CoAl(100) (Pm$\bar{3}$m) with an In(101) (I4/mmm) overlayer
functional: ML-r2SCAN+rVV10
remark: this method failed a lab check
ideal work of separation: 3.78 J m⁻²

amorphous Ga54Ta29Zn17 oxide
functional: ML-DFT-r2SCAN
remark: a learned potential made the glass
static k value: 13.4

Cu$_{2}$HgGeS$_{4}$ [Pmn2$_{1}$]
functional: ML-DFT-r2SCAN
estimated bandgap: 0.34 eV

Ag2NbO4 [P4/mmm]
functional: ML-DFT-r2SCAN
bulk modulus: 126 GPa

Cs$_{3}$VMo$_{2}$(SO$_{4}$)$_{6}$ [P$\bar{3}$]
functional: ML-DFT-HSE06
estimated bandgap: 2.44 eV

GaN/InP on InP(001)
functional: ML-HSE06 + SOC
remark: this method failed a lab check
valence band discontinuity ΔE$_{v}$ (positive if higher in GaN): -0.17 eV

Ba$_{4}$PdTi$_{2}$O$_{10}$ (barium palladium titanium oxide) [Cmce], K-for-Ba substitution
functional: ML-DD-RSH-CAM
remark: further charges may be stable
acceptor ionization energy (-/0): 1.29 eV

Ag(110) (Fm$\bar{3}$m) on CuFeO$_{2}$(01$\bar{1}$2) (R$\bar{3}$m)
functional: ML-r2SCAN+rVV10 with HSE06 band edges
remark: this method failed a lab check
Φ$_{Bn}$: 0.67 eV

Rb$_{2}$MgSiSe$_{4}$ [I$\bar{4}$2m]
functional: ML-DFT-r2SCAN
high-frequency dielectric constant ε$_{∞}$ (r2SCAN): 4.17

AuF6Y [Pna2_1, #33]
functional: ML-DFT-HSE06
estimated bandgap: 4.61 eV

a-Si–Sb–Te (7 at.% Si, 11 at.% Sb and 82 at.% Te)
functional: an ML model of a learned potential
density: 5.63 g/cm^3

Li$_{2}$Ca$_{2}$Sn$_{4}$PdBr$_{18}$ [Fm$\bar{3}$m]
functional: ML-r2SCAN+rVV10
remark: without LO-TO splitting
top zone-centre optical mode: 267 cm^-1